Machine-learning estimates, not calculations

According to surrogate r²SCAN+rVV10, Im$\bar{3}$m Mo(110)/Pnma SnSe(100) (remark: this method failed a lab check: work of separation) has an ideal work of separation of 2.21 J/m2. According to surrogate r²SCAN+rVV10, P6$_3$/mmc Ti$_2$GaN(0001)/I4/mcm Hf$_2$Ge(211) has an ideal work of separation of 4.06 J/m2. At the surrogate r²SCAN+rVV10 level, Cmcm Nb$_2$B$_3$(010)/P6$_3$mc AlN(10$\bar{1}$0) (remark: this method failed a lab check: work of separation) shows an ideal work of separation of 2.65 J/m2. According to surrogate r²SCAN+rVV10, Pm-3m YMg(100) on Fd-3m C(100) (remark: this method failed a lab check: work of separation) has an ideal work of separation of 5.42 J/m2. According to surrogate r²SCAN+rVV10, Pbam Y$_4$C$_5$(100)/Pnma Ru$_2$Si(100) has an ideal work of separation of 2.74 J/m2. At the surrogate r²SCAN+rVV10 level, P2$_1$/m ZrTe$_3$(10$\bar{1}$)/I4$_1$/amd Mo$_2$N(101) shows an ideal work of separation of 2.56 J/m2. According to surrogate r²SCAN+rVV10, R$\bar{3}$m HgIn(10$\bar{1}$4)/Fm$\bar{3}$m ThGe(100) has an ideal work of separation of 1.35 J/m2. At the surrogate r²SCAN+rVV10 level, Pm$\bar{3}$m MgPd(111)/Immm Ti$_3$B$_4$(001) shows an ideal work of separation of 3.04 J/m2. At the surrogate r²SCAN+rVV10 level, an Au(001)/NbN(001) stack (remark: this method has passed no lab check, and failed one on pairs that react) shows an ideal work of separation of 1.95 J/m2. According to surrogate r²SCAN+rVV10, Fm$\bar{3}$m VN(100)/Fm$\bar{3}$m Th(110) has an ideal work of separation of 2.23 J/m2. At the surrogate r²SCAN+rVV10 level, P6$_3$/mmc Ta$_2$GaC(0001)/4H SiC(0001)B (remark: this method failed a lab check: work of separation) shows an ideal work of separation of 5.57 J/m2. At the surrogate r²SCAN+rVV10 level, a TiN(001)/LaOCl(001) stack (remark: this method failed a lab check: a work of adhesion's change between two substrates) shows an ideal work of separation of 0.49 J/m2. According to surrogate r²SCAN+rVV10, P6$_3$/mmc V$_2$AlC(0001)/Fm$\bar{3}$m ZrB$_{12}$(111) has an ideal work of separation of 7.68 J/m2. At the surrogate r²SCAN+rVV10 level, R$\bar{3}$m NaInSe$_2$(11$\bar{2}$0)/P$\bar{4}$m2 HgCdTe$_2$(100) [zincblende (110)] shows an ideal work of separation of 0.44 J/m2. According to surrogate r²SCAN+rVV10, Fm$\bar{3}$m ScSe(100)/Pm$\bar{3}$m VTc(100) has an ideal work of separation of 2.47 J/m2. At the surrogate r²SCAN+rVV10 level, Ca(111) on RhSi(110) (FeSi structure) (remark: this method has passed no lab check, and failed one on pairs that react) shows an ideal work of separation of 2.56 J/m2. At the surrogate r²SCAN+rVV10 level, an Ag(111)/TaC(110) stack (remark: this method has passed no lab check, and failed one on pairs that react) shows an ideal work of separation of 2.76 J/m2. At the surrogate r²SCAN+rVV10 level, P$\bar{3}$m1 Ta$_2$C(01$\bar{1}$1)/Fm$\bar{3}$m La(111) shows an ideal work of separation of 2.7 J/m2. At the surrogate r²SCAN+rVV10 level, P21/m Nb2Se3(10-1) on Ia-3 Mg3P2(110) (remark: this method failed a lab check: work of separation) shows an ideal work of separation of 0.51 J/m2. At the surrogate r²SCAN+rVV10 level, Fd$\bar{3}$m ScNi$_2$(100)/P6$_3$/mmc VP(10$\bar{1}$0) shows an ideal work of separation of 3.35 J/m2. At the surrogate r²SCAN+rVV10 level, a Co(0001)/YB$_6$(111) stack (remark: this method has passed no lab check, and failed one on pairs that react) shows an ideal work of separation of 3.02 J/m2. At the surrogate r²SCAN+rVV10 level, Im$\bar{3}$m Nb(110)/R$\bar{3}$c RhF$_3$(01$\bar{1}$2) (remark: this method failed a lab check: work of separation) shows an ideal work of separation of 3.41 J/m2. According to surrogate r²SCAN+rVV10, Fm$\bar{3}$m LaH$_2$(110)/Pnma La$_2$TiO$_5$(100) (remark: this method failed a lab check: work of separation) has an ideal work of separation of 1.72 J/m2. At the surrogate r²SCAN+rVV10 level, Pnma PtGe(101) on Pnma BaCu2Se2(100) (remark: this method failed a lab check: work of separation) shows an ideal work of separation of 1.61 J/m2.